| Compound | Space group | Method | Remark | Result |
|---|---|---|---|---|
| amorphous SiO2/HfO2 with a mixed-oxide dipole layer (50% Ba, 50% Ge) | - | ML-r²SCAN | a learned potential made the glass; this method failed a lab check; the HfO2 is largely crystalline | threshold shift -0.80 V |
| AuLaRh | P-62m, no. 189 | ML-PBEsol+SOC | - | phonon-limited resistivity at 300 K 57 μΩ cm |
| LiSr2PuSe6 | P21/c | ML-r²SCAN | - | hole mass 2.0 m_e |
| InxAl1−xN (x = 0.1875)/InxGa1−xN (x = 0.375) grown on GaN(10−10) | - | ML-HSE06+SOC | this method failed a lab check | hole barrier from the first layer into the second -0.7 eV |
| O5PTa | Cc, no. 9 | ML-r²SCAN | - | mean electron mass 1.6 m_e |
| C10H14O5 | P-1 | ML-r²SCAN | - | mean linear thermal expansion at 300 K 24 ppm/K |
| P2PdSb3 | P-4m2, no. 115 | ML-r²SCAN | - | phonon-limited resistivity at 300 K 32 μΩ cm |
| CClGd2N3 | Cmmm, no. 65 | ML-HSE06 | - | estimated band gap 2.8 eV |